La2Cu6Te3Se3 in P-31m by ML-r2SCAN → me* 0.8 m₀
H-terminated diamond (001) covered by Ni2Si by ML-r2SCAN with HSE06 band edges (remark: this method failed a lab check) → Schottky barrier to the conduction band 4.9 eV
Cu2In2Se3S in C2, Mg on Cu's site by ML-HSE06 (remark: further charges may be stable) → (+1/0) defect level above the top of the valence band 0.9 eV
ScGeTe3 in P-31m, (0001) surface by ML-r2SCAN+rVV10 → ionization potential 5.7 eV
β-Ga2O3 (001) covered by ReSi by ML-r2SCAN with HSE06 band edges (remark: this method failed a lab check) → Schottky barrier to the conduction band 0.3 eV
Ta2O5 in C2/m, migration of the oxygen vacancy, ion charge: -2, path: the easiest by ML-r2SCAN on a learned potential's paths → activation energy for migration 1.0 eV
Bi in Pt at 550 K by ML-r2SCAN → free energy change per solute atom on segregation from the bulk to grain boundaries -0.7 eV
amorphous Ir88Y12 oxynitride with 58% N by ML-r2SCAN (remark: a learned potential made the glass) → static relative permittivity 19
a-Hf0.54Si0.39Zr0.07O1.83N0.12 by ML-r2SCAN (remark: a learned potential made the glass) → static relative permittivity 12
SrMnTi(PO4)3 in Cc by ML-HSE06 → optical permittivity ε_opt 3.2
SrMgGe in Pnma, P on Ge's site, in the growth that favours it most by ML-r2SCAN with HSE06 band edges (remark: further charges may be stable) → defect formation enthalpy with the Fermi energy at midgap 0.3 eV
Sr3O2(OH)2 in R-3m by ML-r2SCAN → estimated energy band gap 4.0 eV